Approximate values from a learned model for possibly hypothetical materials:

[ML-r2SCAN+rVV10] triclinic Na₃PrInMoWO₁₁ (P1̄, No. 2): modulus of rigidity (G) = 45.8 GPa
[ML-r2SCAN with HSE06 band edges] OsB₂/H-terminated diamond(111) stack (remark: this method failed a lab check): Schottky barrier to the conduction band = 4.72 eV
[ML-r2SCAN+rVV10 with HSE06 band edges] rutile IrO₂(100) on a hexagonal MgS(101̄0) substrate (remark: this method failed a lab check): Schottky barrier to the conduction band = 2.99 eV
[ML-r2SCAN+rVV10] Bi(0001) bonded to IrO₂(110) (rutile type) (remark: this method failed a lab check): interfacial work of separation = 1.58 J m-2
[ML-r2SCAN+rVV10 with HSE06 band edges] Ba(AsF6)2 (P1), C on As's site, in the growth that favours it most (remark: further charges may be stable): defect formation energy at mid-gap = 1.83 eV
[ML-r2SCAN+rVV10] amorphous Pt₀.₃₂B₀.₆₈ (ρ = 2.521 g/cm³) (remark: a learned potential made the glass): modulus of elasticity = 226 GPa
[ML-r2SCAN+rVV10] amorphous In73Ag27 oxide (remark: a learned potential made the glass): energy of formation = -1.51 eV/atom
[ML-RPBE] orthorhombic Ti₂AlSi₃ (Amm2, No. 38), (001) face: C adsorption energy (RPBE) = 2.15 eV